Estimates from a network trained on simulations for known or invented materials.

Zn9Ge8Ta2O30 in R3, (20-25) surface / ML-r2SCAN+rVV10 / E_vac − E_VBM 7.0 eV
Be4TeSe3 (102) in I-42m, tetragonal / ML-r2SCAN+rVV10 / E_vac − E_VBM 6.0 eV
Li2SiP2 (110) in I-42d, tetragonal / ML-r²SCAN / E_vac − E_VBM 4.8 eV
Sr3(SbO4)2 (20-25) in R-3m, rhombohedral / ML-r²SCAN / E_vac − E_VBM 6.0 eV
W2MoS6 in P3m1, (10-13) surface / ML-r²SCAN / E_vac − E_VBM 5.4 eV
LiBiSe2 (10-14) in R-3m, rhombohedral / ML-r2SCAN+rVV10 / E_vac − E_VBM 4.9 eV
rubidium tin trichloride (RbSnCl3) in Pna21, orthorhombic, (100) surface plane / ML-r2SCAN+rVV10 / E_vac − E_VBM 5.9 eV
Sr7Ca4W2Re2O24 (001) in I41/a, tetragonal / ML-PBEsol / E_vac − E_VBM 4.4 eV
FrCa2Ta3O10 (212) in P4/mmm, tetragonal / ML-r²SCAN / E_vac − E_VBM 5.7 eV
ZnHfO3 (01-12) in R3c, rhombohedral / ML-r²SCAN / E_vac − E_VBM 6.1 eV
Rb5LaSe4 (110) in Cmc21, orthorhombic / ML-r2SCAN+rVV10 / E_vac − E_VBM 3.5 eV
Ba3Cr2WO9 in P63/mmc, (11-20) surface / ML-r²SCAN / E_vac − E_VBM 4.8 eV
Ruddlesden–Popper SrNd2Al2O7 (001) / ML-r²SCAN (remark: 4f levels left out) / E_vac − E_VBM 4.4 eV
ZnSiSb2O8 (001) in Pmmn, orthorhombic / ML-r2SCAN+rVV10 / E_vac − E_VBM 7.8 eV
Cs2Hg6PO9 (001) in P21/c, monoclinic / ML-r²SCAN / E_vac − E_VBM 4.7 eV
LiYH4 (010) in Pban, orthorhombic / ML-r²SCAN / E_vac − E_VBM 5.5 eV